Surrogate-model predictions for known or invented materials (not simulated directly)

With ML-DFT-HSE06, we obtain for a-Sb4Ge5S91 (remark: a learned potential made the glass) a predicted E_gap (excl. tail states) of 3.00 eV. With an ML model of the study of a defect (r2SCAN, against HSE06's band edges), we obtain for a H interstitial defect in ordered AgTe0.5S1.5 in Cc, monoclinic (remark: further charges may be stable) a defect formation energy E_f (EF at midgap, most favorable chemical potentials) of 1.14 eV. With ML-r2SCAN+rVV10, we obtain for ordered Sn0.2Ge0.8Te0.8S0.2 in R3m, rhombohedral a predicted Eg of 0.56 eV. Calculations on ZnGaNi2P2 in P3m1, trigonal with ML-DFT-r2SCAN (remark: without LO-TO splitting) yield a highest-frequency Γ mode without LO–TO splitting of 381 1/cm. Calculations on KNbO3/Ba0.5Sr0.5ZrO3 on BiScO3(001) with an ML model of a dielectric-dependent hybrid+SOC (remark: this method failed a lab check) yield a conduction-band offset (Ba0.5Sr0.5ZrO3 minus KNbO3) of 2.17 eV. With ML-DFT-r2SCAN, we obtain for a BeAu contact to GaN (0001) a specific interface energy γi of 0.24 J/m2. With ML-HSE06+SOC, we obtain for the InxGa1−xAs (x = 0.625)/AlAs interface, coherently strained to (001)-oriented GaAs0.375P0.625 (remark: this method failed a lab check) a valence-band offset (In0.625Ga0.375As minus AlAs) of 0.81 eV. Calculations on Fe and C on each other's sites in ScFeC in Cmmm, orthorhombic (charge: 0) with ML-DFT-r2SCAN yield a close anti-site pair energy of 3.25 eV. Calculations on Y2TaReAu8 in Pmc21 with ML-DFT-r2SCAN yield a modulus of rigidity (G) of 43.4 GPa. With ML-r2SCAN+rVV10, we obtain for P63/mmc TaS2(0001) on I4/mmm Ca4As2O(001) (remark: this method failed a lab check) a work of separation of 0.92 J/m2. Calculations on monolayer MoSSe (S side down) on PtTe with ML-r2SCAN+rVV10 with HSE06 band edges (remark: this method failed a lab check) yield an n-type SBH of 0.55 eV. With an ML model of an optimally tuned hybrid, we obtain for ordered Ga0.75Al0.25P in P-43m, cubic a predicted Eg of 2.47 eV. With ML-r2SCAN+rVV10, we obtain for a Na2S (110)/HfB12 (111) stack (remark: this method failed a lab check) a work of separation of 1.41 J/m2. Calculations on InMo2N3 in P21, monoclinic with ML-r2SCAN, quasi-harmonic to first order yield a direction-averaged linear expansion coefficient αL(300 K) computed with the r2SCAN functional of 6.2 ×10⁻⁶ K⁻¹. Calculations on a-Sc53Ge27Si7Ta13 with ML-DFT-r2SCAN (remark: a learned potential made the glass) yield a ρ of 5.47 g/cc. With ML-DFT-r2SCAN, we obtain for Zr6SnSi2 in P-62c a bulk modulus K of 122 GPa.